formula & space group & method & K$_{0}$ [GPa] \\
\hline
Gd2MoO4(SeO3)2 & P-1 & ML-r2SCAN meta-GGA & 70 \\
CsSi$_{3}$P$_{2}$ & C2/m, monoclinic & ML-r²SCAN+rVV10 & 46.2 \\
Ag$_{2}$Sn & P$\bar{3}$m1, trigonal & ML-r²SCAN+rVV10 & 85 \\
Ag$_{2}$HgSe$_{2}$ & P2$_{1}$/c, monoclinic & ML-r2SCAN meta-GGA & 42.0 \\
TlGdSe$_{2}$ & P6$_{3}$/mmc, hexagonal & ML-r2SCAN meta-GGA & 41.3 \\
ZrPH & P$\bar{6}$m2, hexagonal & ML-r2SCAN meta-GGA & 145 \\
Rb$_{2}$NaYF$_{6}$ & Fm$\bar{3}$m, cubic & ML-r2SCAN meta-GGA & 40.3 \\
Y$_{6}$CBi$_{2}$N & Fm$\bar{3}$m, cubic & ML-r²SCAN+rVV10 & 86 \\
CaMn$_{2}$N$_{3}$ & P$\bar{3}$m1, trigonal & ML-r2SCAN meta-GGA & 174 \\
Nb$_{2}$AsSi & Imm2, orthorhombic & ML-r2SCAN meta-GGA & 175 \\
Th$_{4}$ReW$_{5}$C$_{10}$ & P4/mmm, tetragonal & ML-r2SCAN meta-GGA & 258 \\
Tl3In2Sb3Te3S4 & Cc & ML-r²SCAN+rVV10 & 24.6 \\
V$_{3}$C$_{2}$ & P$\bar{3}$m1, trigonal & ML-r2SCAN meta-GGA & 250 \\
Mn3Co & P42/n & ML-DFT (PBEsol) & 251 \\
Pd7In4 & P-6m2 & ML-r2SCAN meta-GGA & 138 \\
Co$_{27}$Se$_{32}$ & P$\bar{1}$, triclinic & ML-r2SCAN meta-GGA & 74 \\